Predictions of a model fitted to DFT for known or invented materials

Calculations on Hf2Sc15Zn2In2Ag10 (P1) with ML-DFT-r2SCAN yield a formation energy per atom of -0.26 eV/atom. Calculations on Be5TiN4 (Pbcm) with ML-DFT-r2SCAN yield a formation energy per atom of -1.20 eV/atom. With ML-r2SCAN+rVV10, we obtain for Tl2PuS3 (C2/m) a formation energy per atom of -1.14 eV/atom. Calculations on Zr2Os3Zn (R-3m) with ML-DFT-r2SCAN yield a formation energy per atom of -0.33 eV/atom.